## copper hafnium sulfide (Cu4Hf7S16) (P-1)
ML-r2SCAN results
m_h* along c: 1.23 m0

## barium phosphide (BaP) (P-62m)
ML-r²SCAN+rVV10 and r²SCAN results
max. longitudinal piezo voltage constant g: 24 mV m/N

## Ni12AlGe3 (P4/mmm)
ML-r2SCAN results
saturation magnetic polarisation J_s: 0.102 T

## rubidium fluoride (Rb2F3) (Cmc21)
ML-r2SCAN results
m_h* along c: 12.0 m0